Machine-learning estimates, not calculations

## lanthanum (001) bonded to lanthanum scandate (010) (orthorhombic perovskite structure)
ML-r2SCAN+rVV10 results
remark: this method failed a lab check: a work of adhesion's change between two substrates
work of separation: 2.1 J/m²

## osmium (0001) bonded to vanadium disilicide (112̄1) (C40 structure)
ML-r2SCAN+rVV10 results
remark: this method has passed no lab check, and failed one on pairs that react
work of separation: 4.7 J/m²

## hexagonal niobium nitride (101̄0)/tungsten trioxide (001) junction
ML-r2SCAN+rVV10 results
remark: this method failed a lab check: work of separation
work of separation: 0.8 J/m²

## Pnma LaCrO3(100) on Fm-3m Xe(110)
ML-r2SCAN+rVV10 results
work of separation: 0.3 J/m²

## palladium (001) bonded to strontium hafnate (001) (orthorhombic perovskite structure)
ML-r2SCAN+rVV10 results
remark: this method failed a lab check: a work of adhesion's change between two substrates
work of separation: 1.5 J/m²

## nickel diantimonide (101)/magnesium silicide (110) junction
ML-r2SCAN+rVV10 results
remark: this method failed a lab check: work of separation
work of separation: 1.3 J/m²

## potassium antimonide (0001)/rhombohedral lanthanum aluminate (101̄1) junction
ML-r2SCAN+rVV10 results
work of separation: 0.8 J/m²

## Ni₂In₃ (101̄0)/magnesium antimonide (101̄1) junction
ML-r2SCAN+rVV10 results
remark: this method failed a lab check: work of separation
work of separation: 1.3 J/m²